A fitted model's guesses for known or invented materials

We ran ML-r2SCAN on Sm5CdInBi5O8 (Pmma) (remark: 4f levels left out) and found that its estimated band gap is 0.00 eV.

We ran ML-r2SCAN+rVV10 on tetragonal BiAgNa(001) surface (P4/nmm) and found that its surface energy σ is 0.34 J/m².

We ran ML-evGW0 on cubic La28SiC28 (I-43d) and found that its estimated band gap is 0.69 eV.

When tetragonal ZnCu2SiTe4 (I-42m) is calculated with ML-r2SCANh (remark: without LO-TO splitting), the ω_max(Γ) is 353 cm-1.

When orthorhombic Rh8Sc2As (Amm2) is calculated with ML-r2SCAN, the ΔE_f is -0.56 eV/atom.

When tetragonal CeBa2O6 (P42/nmc) is calculated with ML-r2SCAN+rVV10, the electron band mass is 20.4 m0.

When the CuZn(110)/monolayer zirconium nitride chloride junction is calculated with ML-r2SCAN+rVV10 with HSE06 band edges (remark: this method failed a lab check), the electron injection barrier is 0.26 eV.

We ran ML-HSE06 on orthorhombic Mg3O2Se (Imm2) and found that its ion-clamped dielectric constant is 3.62.

When the (10-14) surface of TmNbC2 (R-3m) is calculated with ML-RPBE, the E_ads(H) from RPBE is -0.71 eV.

When trigonal Au2Ca3Sb(0001) surface (P-3m1) is calculated with an ML model of the study of adsorption in HSE06+D4 (starting from r2SCAN+rVV10's structures), the adsorption energy of sulfur from HSE06 with the D4 dispersion correction is -1.94 eV.

When tetragonal Al4Au8Sr (I4/mmm) is calculated with ML-r2SCAN, the ΔE_f is -0.46 eV/atom.

When SnSi (F-43m) is calculated with ML-r2SCAN, the α_V/3 at 300 K is 4.8 ×10⁻⁶ K⁻¹.

We ran ML-r2SCAN on CaCu9Ga2 (I41/amd) and found that its K_0 is 118 GPa.

We ran ML-r2SCAN on a NbAu electrode on alumina, with 7 interfacial O atoms per nm² (remark: a learned potential made the glass) and found that its rigid work of separation is 2.46 J/m².

We ran ML-r2SCAN on monoclinic TiCeO3Cl (C2/m) and found that its shear modulus is 37.1 GPa.

We ran an ML model of a dielectric-dependent hybrid+SOC on the potassium niobate/lanthanum indate heterojunction (substrate: LaInO3(001)) (remark: this method failed a lab check) and found that its valence band lineup (first layer measured from the second layer) is 0.23 eV.

We ran ML-r2SCAN on orthorhombic Y3NS3 (Pnma) and found that its estimated band gap is 1.81 eV.

When K2SeO3 (P21/c) is calculated with ML-r2SCAN, the static k value is 6.52.

We ran ML-r2SCAN+rVV10 on the (010) surface of orthorhombic SnSe (tin(II) selenide) (Cmc21) and found that its surface energy σ is 0.28 J/m².

When tetragonal MnLi4Na2S4 (P42/nmc) is calculated with ML-HSE06, the estimated band gap is 3.90 eV.

When orthorhombic Ga3Y2LaN6 (P212121) is calculated with ML-r2SCAN, the K_0 is 147 GPa.

We ran ML-r2SCAN+rVV10 with HSE06 band edges on a C_Bi center in orthorhombic InBiBa2S5 (Cmc21) (remark: further charges may be stable) and found that its trap level E_t − E_v (0/-) is 1.09 eV.

We ran ML-HSE06 on FeCu2BiP2S8 (P-1) and found that its estimated band gap is 1.74 eV.

When the aluminum antimonide/In0.1875Al0.8125As0.75Sb0.25 heterojunction (substrate: In0.6875Al0.3125P(001)) is calculated with ML-HSE06+SOC (remark: this method failed a lab check), the conduction band lineup (second layer measured from the first layer) is 0.14 eV.